Machine-learning estimates

- AlRu7 (space group P-6m2), Ru migration by the vacancy mechanism, path: the easiest: ML-r2SCAN on a learned potential's paths activation barrier for hopping 1.84 eV
- orthorhombic OsSn12Ti3O32 (space group Fmmm), Sn vacancy hopping, ion charge: 2, path: the easiest: ML-r2SCAN on a learned potential's paths activation barrier for hopping 2.69 eV
- orthorhombic Al3Ni2Ca (space group Cmcm), Al vacancy hopping, path: the easiest: ML-r2SCAN on a learned potential's paths activation barrier for hopping 0.96 eV
- double perovskite WNiBa2O6, O vacancy hopping, ion charge: -2, path: the easiest: ML-r2SCAN+U on a learned potential's paths activation barrier for hopping 1.52 eV
- monoclinic Sn2V13Nb3O40 (space group P2/c), vanadium vacancy hopping, ion charge: 2, path: the easiest: ML-r2SCAN+U on a learned potential's paths activation barrier for hopping 2.34 eV
- TaFe3C (space group P4/mmm), Ta migration by the vacancy mechanism, path: the easiest: ML-r2SCAN+rVV10 on a learned potential's paths activation barrier for hopping 2.64 eV
- orthorhombic Mg29Ag2GeO32 (space group Cmmm), Ge vacancy hopping, ion charge: 2, path: the easiest: ML-r2SCAN on a learned potential's paths activation barrier for hopping 2.90 eV
- Ti2S3 (space group Pnma), S migration by the vacancy mechanism, path: the easiest: ML-r2SCAN on a learned potential's paths activation barrier for hopping 1.52 eV
- rhombohedral Ni3Ti5 (space group R-3m), Ni vacancy hopping, path: the easiest: ML-r2SCAN+rVV10 on a learned potential's paths activation barrier for hopping 0.98 eV
- monoclinic ZnTeO4 (space group P2/c), O vacancy hopping, ion charge: -2, path: the easiest: ML-HSE06 on a learned potential's paths activation barrier for hopping 0.99 eV
- hexagonal SiP2O7 (space group P63/m), O vacancy hopping, ion charge: -2, path: the easiest: ML-HSE06 on a learned potential's paths activation barrier for hopping 1.12 eV
- trigonal Sr4Be4GePt3O16 (space group P-3), Sr vacancy hopping, ion charge: 3, path: the easiest: ML-r2SCAN on a learned potential's paths activation barrier for hopping 2.03 eV
- Ba5Sn8O21 (space group C2/c), Ba migration by the vacancy mechanism, charge: 2, path: the easiest: ML-r2SCAN on a learned potential's paths activation barrier for hopping 1.72 eV
- Mn3SnC (space group Pm-3m), C migration by the interstitial mechanism, path: the easiest: ML-r2SCAN on a learned potential's paths activation barrier for hopping 0.99 eV
- Ta7Nb4Co7Ge5Pt5 (space group P213), Co migration by the interstitial mechanism, path: the easiest: ML-r2SCAN on a learned potential's paths activation barrier for hopping 0.99 eV
- triclinic InYTeO6 (space group P-1), Y vacancy hopping, ion charge: 3, path: the easiest: ML-HSE06 on a learned potential's paths activation barrier for hopping 3.06 eV